Na4CuPdGe2 in C2/m | ML-r2SCAN | predicted band-gap energy (incl. SOC): 0.00 eV
MgHf<sub>4</sub>GaPt<sub>2</sub> in P-6m2 | ML-r2SCAN | predicted band-gap energy (incl. SOC): 0.00 eV
C<sub>10</sub>H<sub>16</sub>N<sub>4</sub> in P-1 | ML-HSE06 | predicted band-gap energy (incl. SOC): 5.40 eV
(C<sub>6</sub>Cu<sub>8</sub>N<sub>2</sub>)(C<sub>6</sub>Pd<sub>2</sub>F<sub>4</sub>) in P-1 | ML-HSE06 | predicted band-gap energy (incl. SOC): 1.13 eV
HgGeS<sub>2</sub> in I-42d | ML-r2SCAN | predicted band-gap energy (incl. SOC): 0.62 eV
LiHgRhF<sub>6</sub> in P312 | ML-r2SCAN | predicted band-gap energy (incl. SOC): 1.59 eV
ordered Ga<sub>2</sub>Te<sub>1.5</sub>S<sub>1.5</sub> in Pc | ML-HSE06 | predicted band-gap energy (incl. SOC): 2.11 eV
Yb(H2AsO2)3 in C2/m | ML-r2SCAN+rVV10 | predicted band-gap energy (incl. SOC): 0.78 eV